Neural-network predictions for possibly hypothetical materials

Formula & Space group & Method & Elastic tensor component C13 [GPa] \\
\hline
NiPt2In6 & I4/mmm, No. 139 & ML-DFT (r2SCAN) & 80 \\
BaRh2Ga5 & Immm, No. 71 & ML-DFT (r2SCAN) & 33 \\
BaCaMgAs2 & Cmc21 & ML-r2SCAN+rVV10 and r2SCAN & 26 \\
Zr3CuCo3Sn2 & P-62m & ML-DFT (r2SCAN) & 99 \\
Bi4TeSO12 & Pmm2 & ML-r2SCAN+rVV10 & 47 \\
Ti4Te3SeS4 & P63mc & ML-r2SCAN+rVV10 & 10 \\
Ti2Mg2C & R-3m, No. 166 & ML-DFT (r2SCAN) & 26 \\
Cu7Zn4Ga & P-1, No. 2 & ML-DFT (r2SCAN) & 87 \\